Estimates for ideal, clean interfaces

Formula, Theory, Remark, Work of interfacial separation [J/m2]
Pnma Pt3Ge2(100) on Pnma YF3(101), surrogate r²SCAN+rVV10, this method failed a lab check: work of separation, 0.47
CoGa (111) [Pm-3m]/Pd2Ge (10-10) [P-62m], surrogate r²SCAN+rVV10, -, 3.54
NbN (10-11) [P-6m2]/HfSe3 (10-1) [P2_1/m], surrogate r²SCAN+rVV10, this method failed a lab check: work of separation, 2.92
Pm-3m TlBr(110) on R-3m BaSiF6(11-20), surrogate r²SCAN+rVV10, -, 0.25